# Machine-learning estimates for known or invented materials

Formula, Symmetry, Functional, Hole polaron effective mass [m₀]
CsLuTe2, P21212, ML-r²SCAN+rVV10 and r²SCAN, 0.7